Estimated by a model fitted to DFT

At the ML-predicted r2SCAN+rVV10 level, P63/mmc Ti(0001) on Fd-3m LaPt2(110) shows a work of separation per unit area of 4.01 J/m².
At the ML-predicted r2SCAN+rVV10 level, YGe$_3$(001) grown on CaS(100) (remark: this method failed a lab check: work of separation) shows a work of separation per unit area of 0.65 J/m².
According to ML-predicted r2SCAN+rVV10, MnPt(101) grown on OsAl$_2$(110) (remark: this method failed a lab check: work of separation) has a work of separation per unit area of 3.74 J/m².
According to ML-predicted r2SCAN+rVV10, AuZn(110) grown on Ga$_2$AsP(100) [zincblende (110)] (remark: this method failed a lab check: work of separation) has a work of separation per unit area of 1.43 J/m².
According to ML-predicted r2SCAN+rVV10, a Sc(0001) coating on BiOCl(001) (matlockite type) (remark: this method failed a lab check: a work of adhesion's change between two substrates) has an interface separation energy of 1.69 J/m².
According to ML-predicted r2SCAN+rVV10, P-3m1 PtSe2(0001) on Pnma Ca2Si(001) (remark: this method failed a lab check: work of separation) has a work of separation per unit area of 1.03 J/m².
At the ML-predicted r2SCAN+rVV10 level, TaAs(103) grown on Cr$_3$C(011) shows a work of separation per unit area of 3.6 J/m².
According to ML-predicted r2SCAN+rVV10, ScSb(100) grown on TaN(10-11) (P-62m) has a work of separation per unit area of 1.8 J/m².
According to ML-predicted r2SCAN+rVV10, Nb$_3$Pt(100) grown on Nb$_3$Sn(110) has a work of separation per unit area of 4.7 J/m².
At the ML-predicted r2SCAN+rVV10 level, fcc Co(110) grown on rhombohedral LaAlO$_3$(11-20) (remark: this method failed a lab check: work of separation) shows a work of separation per unit area of 1.34 J/m².
At the ML-predicted r2SCAN+rVV10 level, Pb(100) grown on CuSe$_2$(101) shows a work of separation per unit area of 0.72 J/m².
According to ML-predicted r2SCAN+rVV10, P6/mmm TaB2(0001) on P6/mmm CoSn(0001) has a work of separation per unit area of 5.3 J/m².
According to ML-predicted r2SCAN+rVV10, NbB$_2$(0001) grown on MnIr(112) has a work of separation per unit area of 4.77 J/m².
At the ML-predicted r2SCAN+rVV10 level, Pt(110) grown on Sm$_2$O$_2$S(01-11) (remark: this method failed a lab check: work of separation) shows a work of separation per unit area of 1.86 J/m².
At the ML-predicted r2SCAN+rVV10 level, Nb$_3$Ge(111) grown on hexagonal La(0001) shows a work of separation per unit area of 2.81 J/m².
At the ML-predicted r2SCAN+rVV10 level, ThN(111) grown on FePd(101) shows a work of separation per unit area of 3.46 J/m².
According to ML-predicted r2SCAN+rVV10, I41/amd Sn(110) on P63/mmc Sr(0001) has a work of separation per unit area of 1.82 J/m².
According to ML-predicted r2SCAN+rVV10, PdTe(10-10) grown on ScAlO$_3$(100) (remark: this method failed a lab check: work of separation) has a work of separation per unit area of 0.46 J/m².
At the ML-predicted r2SCAN+rVV10 level, BaS$_3$(100) grown on SiC(100) (F-43m) shows a work of separation per unit area of 3.19 J/m².
According to ML-predicted r2SCAN+rVV10, NbAu$_2$(10-10) grown on Zr$_3$GeO$_8$(101) (remark: this method failed a lab check: work of separation) has a work of separation per unit area of 2.98 J/m².
According to ML-predicted r2SCAN+rVV10, V$_2$AlC(0001) grown on TbN(100) (remark: this method failed a lab check: work of separation) has a work of separation per unit area of 3.22 J/m².
According to ML-predicted r2SCAN+rVV10, RuO$_2$(110) grown on CuScS$_2$(11-20) (remark: this method failed a lab check: work of separation) has a work of separation per unit area of 1.86 J/m².
According to ML-predicted r2SCAN+rVV10, ZrIr$_3$(100) grown on PbSe(100) (remark: this method failed a lab check: work of separation) has a work of separation per unit area of 2.43 J/m².
At the ML-predicted r2SCAN+rVV10 level, B$_{13}$C$_2$(01-12) grown on RbAgO(101) (remark: this method failed a lab check: work of separation) shows a work of separation per unit area of 1.39 J/m².